| compound | symmetry | system | method | remark | result |
|---|---|---|---|---|---|
| amorphous Nb81Sn12Ga7 oxide | - | - | ML-r²SCAN | a learned potential made the glass | static dielectric constant 20.5 |
| ZnIn4As4Te | Cc | - | ML-r2SCAN+rVV10 | - | shear modulus 27.4 GPa |
| CdTiSiF2 | P4212 | - | ML-HSE | - | estimated band gap 0.25 eV |
| non-crystalline SiZrON (31.3 at.% Si, 3.9 at.% Zr, 53.8 at.% O and 11 at.% N) | - | - | ML-r2SCAN+rVV10 | a learned potential made the glass | formation energy -2.64 eV/atom |
| La4Ti3Mn3Te11 | C2/m | - | ML-HSE | - | estimated band gap 0.78 eV |
| barium calcium carbonate | Pmc2_1 | O vacancy defect | ML-DD-RSH-CAM | further charges may be stable | transition level above valence band (+1/0) 4.64 eV |
| interface of AlP with Al0.4375Ga0.5625As0.25Sb0.75 (substrate: GaAs(001)) | - | - | ML-HSE06 with spin–orbit coupling | this method failed a lab check | hole barrier from the first layer into the second -1.63 eV |
| MgSnO2Br | P1 | - | ML-r2SCAN+U | - | estimated band gap 2.40 eV |